formula; space group; theory; vibrational free energy (1000 K) [meV/atom]
CuRhSnSe₄; Imma, orthorhombic; ML-r²SCAN; -405
Dy₃PdGaSe₇; P6₃, hexagonal; ML-r²SCAN; -462
BaRaSi₅N₈; Cc, monoclinic; ML-r²SCAN; -133
ordered CdTe₀.₅Se₀.₅; R3m, rhombohedral; ML-r2SCAN+rVV10; -527